{"compound": "LiTaO₃(101̄0) with a Cr(110) overlayer", "method": "ML-r2SCAN+rVV10", "remark": "this method failed a lab check", "work of separation (WoS) [J/m2]": 1.8}
{"compound": "NaTaO₃(010) with a CuPd(110) overlayer", "method": "ML-r2SCAN+rVV10", "remark": "this method failed a lab check", "work of separation (WoS) [J/m2]": 0.7}
{"compound": "SnO₂(100) with a Tl(0001) overlayer", "method": "ML-r2SCAN+rVV10", "remark": "this method failed a lab check", "work of separation (WoS) [J/m2]": 0.8}
{"compound": "ZnF₂(110) with a Pd(111) overlayer", "method": "ML-r2SCAN+rVV10", "remark": "this method failed a lab check", "work of separation (WoS) [J/m2]": 0.7}
{"compound": "Mo-terminated MoC(0001) with a Ni(001) overlayer", "method": "ML-r2SCAN+rVV10", "remark": "this method failed a lab check", "work of separation (WoS) [J/m2]": 5.2}
{"compound": "LaB₆(111) with an Au(001) overlayer", "method": "ML-r2SCAN+rVV10", "remark": "this method failed a lab check", "work of separation (WoS) [J/m2]": 1.8}
{"compound": "N-terminated Ti₃AlN(001) with a Re(0001) overlayer", "method": "ML-r2SCAN+rVV10", "remark": "this method failed a lab check", "work of separation (WoS) [J/m2]": 3.8}
{"compound": "V₂C(111) with a Ba(110) overlayer", "method": "ML-r2SCAN+rVV10", "remark": "this method failed a lab check", "work of separation (WoS) [J/m2]": 1.9}
{"compound": "VN(001) with a Cu₃Au(111) overlayer", "method": "ML-r2SCAN+rVV10", "remark": "this method failed a lab check", "work of separation (WoS) [J/m2]": 1.7}
{"compound": "Pt(001) on YF3(111) (β-YF3 structure)", "method": "ML-r2SCAN+rVV10", "remark": "this method failed a lab check", "work of separation (WoS) [J/m2]": 0.6}
{"compound": "ZrC(110) with a Ga(010) overlayer", "method": "ML-r2SCAN+rVV10", "remark": "this method failed a lab check", "work of separation (WoS) [J/m2]": 3.2}
{"compound": "Ni₂Si(100) with a RuAl(110) overlayer", "method": "ML-r2SCAN+rVV10", "remark": "this method failed a lab check", "work of separation (WoS) [J/m2]": 3.9}
{"compound": "N-terminated MoN(112̄0) with an AgMg(110) overlayer", "method": "ML-r2SCAN+rVV10", "remark": "this method failed a lab check", "work of separation (WoS) [J/m2]": 1.4}
{"compound": "LiAlO₂(100) with an Ag(001) overlayer", "method": "ML-r2SCAN+rVV10", "remark": "this method failed a lab check", "work of separation (WoS) [J/m2]": 0.5}
{"compound": "TiAl-terminated Ti₃AlC(001) with a Fe(110) overlayer", "method": "ML-r2SCAN+rVV10", "remark": "this method failed a lab check", "work of separation (WoS) [J/m2]": 3.6}
{"compound": "Sb(0001) on TiSi(110) (FeB structure)", "method": "ML-r2SCAN+rVV10", "remark": "this method failed a lab check", "work of separation (WoS) [J/m2]": 0.9}